# Output of a DFT surrogate for possibly hypothetical materials

With ML-r2SCAN+rVV10, we obtain for the (111) facet of AgZnAlTe3 in C222_1 a surface energy per unit area of 0.45 J m-2.
With ML-DFT-HSE06, we obtain for AgZn15Ni8O32 in Cm a predicted VBM–CBM gap of 1.33 eV.
Calculations on Mg2Ga3GeSb2P5 in Cmm2 with ML-r2SCAN+rVV10 yield a modulus of rigidity of 34.2 GPa.
Calculations on a BiGaO3/PbHfO3 heterostructure (substrate: PrScO3(001)) with an ML model of a dielectric-dependent hybrid+SOC (remark: this method failed a lab check) yield a ΔE_v (BiGaO3 relative to PbHfO3) of 0.00 eV.
Calculations on an In0.8125Al0.125Ga0.0625As/InxGa1−xSb (x = 0.125) heterostructure (substrate: GaSb(001)) with ML-HSE06+SOC (remark: this method failed a lab check) yield a ΔE_c (In0.125Ga0.875Sb relative to In0.8125Al0.125Ga0.0625As) of 0.66 eV.
With ML-r2SCAN, quasi-harmonic to first order, we obtain for TiB2 in P6/mmm a r²SCAN orientation-averaged coefficient of linear thermal expansion at 300 K of 5.1 ppm/°C.
Calculations on SrZnO2 in Pnma with ML-DFT-r2SCAN yield a clamped-ion dielectric permittivity ε(∞) of 3.84.
With ML-DFT-r2SCAN, we obtain for Li3BO in Immm a B_0 of 60 GPa.
With ML-DFT-HSE06, we obtain for CaSc2O4 in Pnma a clamped-ion dielectric permittivity ε(∞) of 3.93.
Calculations on Nb/Ge-doped HfO2 glass (13 cation % Nb and 10 cation % Ge) with ML-r2SCAN+rVV10 (remark: a learned potential made the glass) yield an E_form of -3.40 eV per atom.
Calculations on W-doped GeO2 glass (14 cation % W) with ML-r2SCAN with HSE06's shift (remark: a learned potential made the glass; this method failed a lab check) yield a predicted Tauc bandgap E_g of 4.74 eV.
With ML-r2SCAN with HSE06 band edges, we obtain for Ni on N-terminated diamond(001) (remark: this method failed a lab check) an electron injection barrier of 3.25 eV.
With ML-HSE06+SOC, we obtain for In0.125Ga0.875As0.125Sb0.875/Al0.5Ga0.5Sb on In0.875Al0.125As(001) (remark: this method failed a lab check) a ΔE_c (Al0.5Ga0.5Sb relative to In0.125Ga0.875As0.125Sb0.875) of 0.50 eV.
With ML-DFT-HSE06, we obtain for the (010) facet of ZnSiO3 in Pbca (from the bulk band edges) a valence band maximum below the vacuum level of 8.57 eV.
Calculations on Y2MgB4O10 in P2_1/c with ML-r2SCAN+U yield a modulus of rigidity of 114 GPa.
Calculations on the Al_Cu + Cu_Al antisite pair in TiCuAl4 in P-62m (charge: 0) with ML-DFT-r2SCAN yield a formation energy of a pair of neighbouring anti-site defects of 0.74 eV.
Calculations on Si-B-P-Zn-O glass (cation ratio Si:B:P:Zn = 61:26:7:6) with ML-r2SCAN with HSE06's shift (remark: a learned potential made the glass; this method failed a lab check) yield a predicted Tauc bandgap E_g of 6.91 eV.
Calculations on silicon-antimony-selenium-sulfur glass (39 at.% Si, 18 at.% Sb, 35 at.% Se and 8 at.% S) with ML-r2SCAN+rVV10 (remark: a learned potential made the glass) yield an E of 29.7 GPa.
Calculations on selenium diffusing interstitially in MgBa7Se8 in F-43m (path: the easiest) with ML-HSE06 on a learned potential's paths yield a migration energy ΔE_m of 0.52 eV.
Calculations on Si0.775C0.225:H glass (29 at.% H, 1.803 g/cc) with ML-r2SCAN+rVV10 (remark: a learned potential made the glass) yield an E of 62 GPa.
With ML-r2SCAN+rVV10, we obtain for Zr26.2Mg16.8O32.5N24.5 glass (remark: a learned potential made the glass) an E of 138 GPa.
Calculations on Hf3TiBi4 in Pmmn with ML-r2SCAN+rVV10 yield a predicted VBM–CBM gap of 0.00 eV.
Calculations on Mg4RhAg in C2/m with ML-DFT-r2SCAN yield a Drude plasma frequency of 5.84 eV.
With ML-r2SCAN with HSE06's shift, we obtain for Ta-Y-Hf-Si-O glass (cation ratio Ta:Y:Hf:Si = 41:27:17:15) (remark: a learned potential made the glass; this method failed a lab check) a predicted Tauc bandgap E_g of 5.03 eV.